Machine-learning estimates, not calculations

1. beta-Ga2O3 [C2/m], Sr–N defect pair (Sr_Ga–N_O): ML-predicted HSE06 (remark: shallow levels aren't counted) E(0/−1) - E_VBM 2.34 eV